Surrogate-model predictions

{"formula": "fluorite-type calcium difluoride", "case": "Pd(i) migration, q=+2", "xc": "surrogate DFT (r2SCAN)", "migration barrier [eV]": 2.18}
{"formula": "dicopper oxide", "sg": "Pn-3m", "case": "Ge-N pair (Ge(Cu)–N(O))", "xc": "ML-predicted hybrid DFT (HSE06)", "remark": "shallow levels aren't counted", "(+1/0) donor level above the valence band [eV]": 0.07}
{"formula": "2H-molybdenum(IV) sulfide", "case": "Ca-Ti pair (Ca(Mo)–Ti(Mo))", "xc": "ML-hybrid DFT (HSE06)", "Eb (Ca(Mo)[-1] + Ti(Mo)[-1] → (Ca(Mo)-Ti(Mo))[-2], energy released on pairing) [eV]": 0.41}
{"formula": "theta-aluminium oxide", "case": "Ca-Hf pair (Ca(Al)–Hf(Al))", "xc": "ML-predicted hybrid DFT (HSE06)", "Eb (Ca(Al)[0] + Hf(Al)[+1] → (Ca(Al)-Hf(Al))[+1], energy released on pairing) [eV]": 0.27}
{"formula": "carbon", "sg": "Fd-3m", "case": "Mg-Sb pair (Mg(C)–Sb(C))", "xc": "ML-hybrid DFT (HSE06)", "remark": "shallow levels aren't counted", "(0/-1) acceptor level below the conduction band [eV]": 1.61}
{"formula": "hexagonal gallium mononitride", "case": "K-Ti pair (K(Ga)–Ti(Ga))", "xc": "ML-estimated hybrid DFT (HSE06)", "Eb (K(Ga)[0] + Ti(Ga)[+1] → (K(Ga)-Ti(Ga))[+1], energy released on pairing) [eV]": 0.58}
{"formula": "B4 zinc monoxide", "case": "Ca-N pair (Ca(Zn)–N(O))", "xc": "surrogate hybrid DFT (HSE06)", "Eb (Ca(Zn)[0] + N(O)[0] → (Ca(Zn)-N(O))[0], energy released on pairing) [eV]": 0.08}
{"formula": "Y2O3", "sg": "Ia-3", "case": "Hf migration by the interstitial mechanism, bixbyite, charge +4", "xc": "estimated DFT (r2SCAN)", "migration barrier [eV]": 2.04}
{"formula": "fluorite-type cobalt disilicide", "case": "Ta–vacancy pair moving on the Si sublattice", "xc": "ML-predicted DFT (r2SCAN)", "migration barrier [eV]": 2.23}
{"formula": "α-quartz SiO2", "sg": "P3221", "case": "Re on Si's site next to interstitial H", "xc": "ML-hybrid DFT (HSE06)", "remark": "shallow levels aren't counted", "(+3/+2) triple donor level above the valence band [eV]": 1.01}
{"formula": "diamond cubic Si", "sg": "Fd-3m", "case": "Pd on Si's site next to interstitial N", "xc": "surrogate hybrid DFT (HSE06)", "Eb (Pd(Si)[-1] + N(i)[0] → (Pd(Si)-N(i))[-1], energy released on pairing) [eV]": 1.5}
{"formula": "monoclinic zirconium oxide", "sg": "P21/c", "case": "S-F pair (S(O)–F(i))", "xc": "estimated hybrid DFT (HSE06)", "remark": "shallow levels aren't counted", "(+5/+3) transition level above the valence band [eV]": 1.18}